Estimates, from a fitted model

Columns: ML-estimated direct energy gap [electron volts]; ML-estimated mean atomic volume [Å³]; ML-estimated band gap [eV]
CdGe₂O₁₃Ta₂Y₂: 5.14, 12.40, 4.3
K₅Sb₃TeSe₆: 1.63, 33.0, 1.3
Rb₃BaZrC₆N₁₁: 4.24, 16.91, 3.6
potassium copper chloride (K₂CuCl₄): 2.40, 26.9, 1.9
hexagonal rubidium erbium iodide (Rb₃Er₂I₉) (P6₃/mmc, hexagonal): 3.54, 43.9, 3.5
barium silver tin sulfide (Ba₄Ag₂Sn₄S₁₁): 2.16, 26.1, 1.8
Ir₃SO₉: 1.21, 11.50, 1.5
copper iron tungsten oxide (CuFeW₂O₈): 1.23, 11.39, 1.5
TiSe₁.₈S₀.₂: 0.39, 21.4, 0.07
strontium calcium sulfide (Sr₀.₉₇Ca₀.₀₃S): 4.56, 27.1, 4.3
Be0.75Cd0.25Te: 2.73, 24.6, 2.7
orthorhombic CdSnSbAs (I2₁2₁2₁, orthorhombic): 0.29, 30.5, 0.11
Sn0.9In0.1S: 1.29, 24.7, 1.1
barium gallium chloride (BaGa₃Cl₁₁): 6.21, 28.4, 5.7
hexagonal Al₄SiSe₄ (P6₃mc, hexagonal): 2.60, 23.9, 2.5
silver platinum bromide (Ag₂PtBr₆): 1.57, 27.0, 1.4
silver indium tin oxide (AgIn₀.₉Sn₀.₁O₂): 2.84, 14.42, 3.0
molybdenum rhenium selenide (Mo₀.₉₉Re₀.₀₁Se₂): 1.45, 20.1, 1.4
GeS₀.₈₉Se₀.₁₁: 1.56, 21.0, 1.5
strontium silver tin selenide (Sr₃Ag₂Sn₂Se₈): 1.81, 26.8, 1.6
TeSO (P-3m1): 2.43, 21.0, 2.2
Mn₁.₆Co₀.₄SiSe₄: 1.44, 22.7, 1.8
triberyllium diphosphide: 2.32, 12.79, 1.6
Na₄SiTe₄: 2.22, 31.5, 2.2
SmAgSe3Pb: 1.63, 25.9, 1.2
SbNO: 3.03, 17.89, 2.6
trigonal tin indium telluride (SnIn₆Te₁₀) (P3₂21, trigonal): 1.16, 35.2, 1.0
ZnIn₂S₀.₂Se₃.₈: 1.94, 26.7, 1.9
thallium cadmium bromide (Tl₄CdBr₆): 3.37, 31.9, 3.1
MnAg₂GeSe₄: 1.48, 25.0, 1.5
barium magnesium gallium selenide (BaMg₆Ga₆Se₁₆): 2.56, 24.6, 2.7
rhombohedral strontium niobium bismuth oxide (Sr₂NbBiO₆) (R3̄, rhombohedral): 3.27, 14.68, 2.8